According to ML-DFT (r2SCAN), LiCu3TiTe4 (space group P-43m) has an electron band mass of 1.67 m_e.

At the ML-r²SCAN with HSE06 band edges level, a Cr atom occupying a Ga lattice site (CrGa) in cubic GaAs (space group F-43m, cubic) (at the defect's most favorable μ limit) (remark: further charges may be stable) shows a midgap formation energy of 1.30 eV.

According to ML-r²SCAN+rVV10, a-Si77Se23 (remark: a learned potential made the glass) has a dens. of 3.20 g/cm³.

At the ML-DFT (r2SCAN) level, the crystalline MoZrN2/amorphous alumina interface, with 2 interfacial O atoms per nm² (remark: a learned potential made the glass; this method failed a lab check) shows a WF_eff of 4.40 eV.